{"formula": "SnHg3", "sg": "P63/mmc", "xc": "ML-r2SCAN", "formation energy per atom [eV per atom]": 0.1}
{"formula": "YOsO4", "sg": "P21/c", "case": "oxygen vacancy migration, ion charge: -2, path: the easiest", "xc": "ML-r²SCAN on a learned potential's paths", "migration barrier [eV]": 0.9}
{"formula": "MnHfO3(1 0 2)", "sg": "Pnma", "xc": "ML-r²SCAN+U", "VBM depth below vacuum [eV]": 5.2}
{"formula": "β-Al1.25In0.5Ga0.25O3/β-Al0.25In0.5Ga1.25O3, strained to β-Al1.5In0.25Ga0.25O3 (010)", "xc": "an ML model of a dielectric-dependent hybrid + spin-orbit coupling", "remark": "this method failed a lab check", "E_c(β-Al0.25In0.5Ga1.25O3) - E_c(β-Al1.25In0.5Ga0.25O3) [eV]": -0.7}
{"formula": "ordered In1.5Al0.5Cl3(0 1 0)", "sg": "Cmc21", "xc": "ML-r²SCAN+rVV10", "surface formation energy [J m-2]": 0.1}
{"formula": "crystalline NiWN2/a-ZrO2 interface, with 7 interfacial O atoms per nm²", "xc": "ML-r2SCAN", "remark": "a learned potential made the glass; this method failed a lab check", "WF_eff [eV]": 5.1}
{"formula": "Fm-3m YSe(100) on Im-3m W(110), fit 3", "xc": "ML-r²SCAN+rVV10", "remark": "this method failed a lab check", "ideal work of separation [J m-2]": 2.2}
{"formula": "CaGe3", "sg": "Fmm2", "xc": "ML-r2SCAN", "electron-phonon resistivity at 300 K [μΩ-cm]": 46}
{"formula": "PtWGe", "sg": "Pnma", "xc": "ML-r2SCAN", "bare plasma frequency ω_pl [eV]": 2.4}
{"formula": "amorphous InZnGeOx (In:Zn:Ge = 52:37:11)", "xc": "ML-r²SCAN+rVV10", "remark": "a learned potential made the glass", "E-modulus [GPa]": 100}
{"formula": "Ti3VRu(1 0 0)", "sg": "P21/m", "xc": "ML-r2SCAN", "surface formation energy [J m-2]": 2.2}
{"formula": "Sb (01-12)/monolayer InSe", "xc": "ML-r²SCAN+rVV10 with HSE06 band edges", "remark": "this method failed a lab check", "Schottky barrier height for electrons [eV]": 0.3}